- RbCdH2F in P3m1, no. 156: ML-r²SCAN+rVV10 shifted to the HSE06 gap theoretical maximum power conversion efficiency of a 0.5 μm thick solar cell from direct absorption 0.0 %
- EuYHfGa4CuSn in Pmmm: ML-r2SCAN cohesive energy per atom 4.03 eV atom⁻¹
- PdCuZn4 in C2/m, no. 12: ML-r2SCAN bulk modulus −V(∂P/∂V) 130 GPa
- Al3In21Ag8P16S16 in P-4m2: ML-r²SCAN+rVV10 and r²SCAN maximum polar-mode LO frequency ω_LO 439 1/cm